Output of a DFT surrogate for possibly hypothetical materials:

According to ML-r2SCAN, Hf15ScSn9As3W in Cmmm has a worst-axis ρ0λ of 37.6 ×10⁻¹⁶ Ω m².
At the ML-r²SCAN+rVV10 level, the calcium gallium sulfide Ca6GaS2 in P-62m shows a worst-axis ρ0λ of 108 ×10⁻¹⁶ Ω m².
At the ML-r2SCAN level, the barium aluminum iridium oxide Ba2AlIr3O12 in P1 shows a worst-axis ρ0λ of 375 ×10⁻¹⁶ Ω m².
According to ML-r2SCAN, Ni7Sc5 in C2/m has a worst-axis ρ0λ of 25.3 ×10⁻¹⁶ Ω m².
At the ML-r²SCAN+rVV10 level, Ca12NiPdPt2 intermetallic in P21 shows a worst-axis ρ0λ of 43.8 ×10⁻¹⁶ Ω m².
At the ML-r2SCAN level, Pt4Ni7 in P-1 shows a worst-axis ρ0λ of 11.2 ×10⁻¹⁶ Ω m².
According to ML-r2SCAN, Pd3Ga10Ti4Hf4Y2 in I4/mmm has a worst-axis ρ0λ of 63 ×10⁻¹⁶ Ω m².
At the ML-r2SCAN level, Y4Co19Ir intermetallic in Imm2 shows a worst-axis ρ0λ of 22.3 ×10⁻¹⁶ Ω m².
According to ML-r2SCAN, Nb2ScIr4Al3 intermetallic in P-4m2 has a worst-axis ρ0λ of 32.4 ×10⁻¹⁶ Ω m².
According to ML-r2SCAN, the tantalum chromium boride TaCrB4 in P6/mmm has a worst-axis ρ0λ of 25.0 ×10⁻¹⁶ Ω m².
According to ML-r2SCAN, HfZr2Zn3 intermetallic in P4/mmm has a worst-axis ρ0λ of 60 ×10⁻¹⁶ Ω m².
According to ML-r2SCAN, MgRu2Ir6 intermetallic in C2/m has a worst-axis ρ0λ of 16.3 ×10⁻¹⁶ Ω m².
According to ML-r2SCAN, Ag4GeB in P2/m has a worst-axis ρ0λ of 19.9 ×10⁻¹⁶ Ω m².
According to ML-r2SCAN, the barium cobalt platinum silicide BaCoPtSi2 in I-4m2 has a worst-axis ρ0λ of 34.9 ×10⁻¹⁶ Ω m².
At the ML-r2SCAN level, Pd2GaBi intermetallic in Pmmn shows a worst-axis ρ0λ of 16.6 ×10⁻¹⁶ Ω m².
At the ML-r2SCAN level, LaAg2GaIn intermetallic in I4mm shows a worst-axis ρ0λ of 14.8 ×10⁻¹⁶ Ω m².